Surrogate-model predictions

## P4/mmm NbIr(100) on Pbcn Mo2C(111)
surrogate r2SCAN+rVV10 results
work of separation (WoS): 5.08 J m-2

## TaN(101̄0) (P6̄m2)/RhTe(101̄0) (P6₃/mmc) interface
surrogate r2SCAN+rVV10 results
work of separation (WoS): 0.51 J m-2

## I41/amd Mo2N(101) on I-4 Ni3P(110)
surrogate r2SCAN+rVV10 results
work of separation (WoS): 4.05 J m-2

## La(001) on RhSi(001) (FeSi structure)
surrogate r2SCAN+rVV10 results
remark: this method has passed no lab check, and failed one on pairs that react
interfacial cleavage energy: 2.93 J m-2

## K(110)–WSi₂(110) interface
surrogate r2SCAN+rVV10 results
remark: this method has passed no lab check, and failed one on pairs that react
interfacial cleavage energy: 1.03 J m-2

## GeTe(100) (Fm3̄m)/VFeSb(110) (F4̄3m) interface
surrogate r2SCAN+rVV10 results
work of separation (WoS): 1.73 J m-2

## P3121 Se(10-10) on P63/mmc MnTe(10-12)
surrogate r2SCAN+rVV10 results
work of separation (WoS): 0.61 J m-2

## PbS(111) (Fm3̄m)/MgPdF₆(0001) (R3̄) interface
surrogate r2SCAN+rVV10 results
work of separation (WoS): 1.26 J m-2

## Pd(111) (Fm3̄m)/TaO₂(110) (P4₂/mnm) interface
surrogate r2SCAN+rVV10 results
work of separation (WoS): 2.13 J m-2

## Os(0001) (P6₃/mmc)/TiN(100) (Fm3̄m) interface
surrogate r2SCAN+rVV10 results
work of separation (WoS): 2.58 J m-2

## Zr₂Ni(110) (I4/mcm)/MnIr(110) (P4/mmm) interface
surrogate r2SCAN+rVV10 results
work of separation (WoS): 4.45 J m-2

## TiH₂(101) (I4/mmm)/Nb₄N₅(100) (I4/m) interface
surrogate r2SCAN+rVV10 results
work of separation (WoS): 2.03 J m-2

## K₂PtCl₄(001) (P4/mmm)/Lu₂Ti₂O₇(100) (Fd3̄m) interface
surrogate r2SCAN+rVV10 results
work of separation (WoS): 0.79 J m-2

## ZnO(101̄0) (P6₃mc)/GdScO₃(110) (Pnma) interface
surrogate r2SCAN+rVV10 results
work of separation (WoS): 1.51 J m-2

## Ti₂AlC(0001) (P6₃/mmc)/V₂GaC(0001) (P6₃/mmc) interface
surrogate r2SCAN+rVV10 results
work of separation (WoS): 5.4 J m-2

## I4/mmm Ba2ZrS4(001) on Fm-3m Cs2SnCl6(100)
surrogate r2SCAN+rVV10 results
work of separation (WoS): 0.22 J m-2